Surrogate-model predictions

Crystal & Space group & Case & Method & Remark & Result \\
\hline
HfZrO4 & Pc & nearest-neighbor pair of an extra, interstitial Be atom and Ta at a Hf site, an ordered alloy & ML-HSE06 & shallow levels aren't counted & location of ε(0/-1) above the valence band edge 4.8 eV \\
InGaZnO4 & P2/m & single Si atom replacing Ga immediately neighbouring O at an interstitial site, an ordered alloy & surrogate HSE06 & shallow levels aren't counted & transition level above valence band (+2/+1) 0.08 eV \\
Ge-I & - & nearest-neighbor pair of a lithium interstitial and an extra, interstitial lithium atom & surrogate HSE06 & shallow levels aren't counted & +2/0 thermodynamic level (from VBM) 0.63 eV \\
hafnon, HfSiO4 & - & Al on Hf's site next to Ta on Hf's site & ML-HSE06 & shallow levels aren't counted & energy of the -1/-2 transition above the valence band top 6.09 eV \\
cubic ZnS & - & complex of a Ga atom occupying a Zn site and a S vacancy & ML-HSE06 & shallow levels aren't counted & energy of the 0/-1 transition above the valence band top 2.75 eV \\
monoclinic hafnium oxide & P21/c & complex of a Ti atom occupying a Hf lattice site and the vanadium interstitial & ML-HSE06 & shallow levels aren't counted & acceptor ionization energy (0/-) 4.26 eV \\
β-Ga2O3 & C2/m & Li_Ga-Fe_i pair & surrogate HSE06 & shallow levels aren't counted & transition level above valence band (0/-1) 3.24 eV \\
alpha-quartz SiO2 & - & vacant Si site beside Y substituting for Si & surrogate HSE06 & shallow levels aren't counted & ε(-1/-2) above the valence band maximum 4.47 eV \\
β-Si3N4 & - & one Sb atom in place of a host Si atom paired with the Zr_Si substitutional defect at nearest-neighbour distance & surrogate HSE06 & shallow levels aren't counted & -1/-2 thermodynamic level (from VBM) 4.75 eV \\
wurtzite GaN & - & C_i-Mn_i complex & surrogate HSE06 & shallow levels aren't counted & +1/0 charge-state transition energy above the VBM 2.56 eV \\
4H-SiC & - & S_Si-Sr_C complex & ML-HSE06 & shallow levels aren't counted & thermodynamic charge transition level (+2/+1) from the valence band 0.93 eV \\
α-Al2O3 & - & F on O's site next to Li on Al's site & surrogate HSE06 & shallow levels aren't counted & 0/-1 thermodynamic level (from VBM) 1.14 eV \\